Estimated by a model fitted to DFT

{"compound": "zinc oxide (ZnO)", "system": "Be–Li complex (Be_Zn–Li_Zn)", "method": "surrogate HSE06", "binding energy (positive if they attract) (Be_Zn(0) + Li_Zn(-1) → Be_Zn–Li_Zn(-1)) [eV]": 0.03}